Rough figures, taken from calculations and perturbed at random.

We consider F on O's site next to N on O's site in cubic Y2O3 (Ia-3), for which the approximate r2SCAN lowest energy found relative to the nearest pair (charge 0, 3.93 Å apart) is 0.06 eV.
With approximate HSE06, the metastable transition level below conduction band (+3/+2) for P_N-C_Ga in wurtzite GaN (remark: C_Ga–P_N can rearrange into a lower defect) is 2.4 eV.
As for a HfB₂ contact on β-Ga₂O₃(2̄01) (remark: this method failed its lab check), the electron barrier with approximate r2SCAN with HSE06 band edges comes out at 0.24 eV.
In this work, the valence offset (film less substrate) for PbSe(100) grown on CdTe(100) at the approximate r2SCAN+rVV10 with HSE06 band edges level is about 0.79 eV.
The approximate r2SCAN prediction for the transition level above valence band (-2/-3) of the point defect V_N in beta-Si₃N₄ is about 4.56 eV.
This section concerns CuNbO₃(110) grown on ErAuSn(100) (remark: 4f levels left out), whose conduction offset (film less substrate) in approximate r2SCAN+rVV10 with HSE06 band edges is 0.13 eV.
For reference, the approximate HSE06 segregation energy (from the interior of Si0.75Ge0.25) for substitutional Be on Ge or Si sites at the Si₀.₇₅Ge₀.₂₅/Si(110) interface (sheet concentration of 1.19×10¹⁴ atoms/cm²) (remark: the alloy is an ordered stand-in) is about 0.0 eV.
The approximate r2SCAN number for the migration barrier (within the (1 1 -1) plane) of gold diffusing interstitially in cubic BAs (F4̄3m, zinc-blende, 1- charge state) is 1.6 eV.
According to approximate r2SCAN, the energy relative to the main interface site (as an interstitial, in the interface) for the Si₀.₅Ge₀.₅/Ge(001) interface containing Br interstitials (sheet concentration of 1.55×10¹⁴ atoms/cm²) (remark: the alloy is an ordered stand-in) equals about -0.02 eV.
Property: energy relative to the main interface site (as an interstitial, in the interior of Si0.75Ge0.25); system: the Si₀.₇₅Ge₀.₂₅/Si(001) interface containing Li interstitials (sheet concentration of 1.69×10¹⁴ atoms/cm²) (remark: the alloy is an ordered stand-in); approximate r2SCAN value: 0.0 eV.
